Properties predicted by machine learning for known or invented materials (not calculations).

| formula | symmetry | theory | ε$_s$ |
|---|---|---|---|
| Ba2SrTi2O7 | I4/mmm | ML-r2SCAN and r2SCAN+rVV10 | 79 |